Learned estimates of DFT results for real and hypothetical materials (not calculations):

Crystal; Symmetry; Theory; Ranganathan–Ostoja-Starzewski anisotropy index
Sc8Fe; I4/mmm; ML-r2SCAN; 2.53